Rough figures, taken from calculations and perturbed at random.

We consider the Si (100)/Pd2As interface (remark: this method failed its lab check), for which the approximate r²SCAN with HSE06 band edges hole barrier is about 0.58 eV.
Note that the approximate r²SCAN with HSE06 band edges hole barrier for a largely disordered BaMo/Al2O3 gate stack (remark: a learned potential made the glass; doubtful) is 5.49 eV.
Approximate r²SCAN+rVV10 with HSE06 band edges puts the hole barrier for P31c Si3N4 (10-10) contacted by C2/m Pt3Si (10-1) (remark: this method failed a lab check: a barrier's change between two metals on one substrate) at 1.5 eV.
With the approximate r²SCAN+rVV10 with HSE06 band edges functional, the hole barrier for Fm-3m Ba2MgWO6 (110) contacted by Im-3m W (110) (remark: this method failed a lab check: a barrier's change between two metals on one substrate) works out to 3.25 eV.
Our approximate r²SCAN with HSE06 band edges estimate of the hole barrier for the Si (100)/Be interface is about 0.50 eV.
Entry for the GaAs (100)/VRh3 interface (remark: this method failed its lab check): approximate r²SCAN with HSE06 band edges hole barrier = about 0.61 eV.
Method: approximate r²SCAN with HSE06 band edges; property: hole barrier; structure: the AlGaSb2 (001)/TaSi2 interface (remark: this method failed a lab check: a barrier's change between two contacts on one III–V crystal; this method failed a lab check: a barrier's change between two nitrides or other such compounds on Si or Ge); value: -0.4 eV.
Within approximate r²SCAN with HSE06 band edges, the hole barrier for crystalline IrW on amorphous HfSiO4 with 2 O/nm² between them (remark: a learned potential made the glass; doubtful) comes to about 4.05 eV.
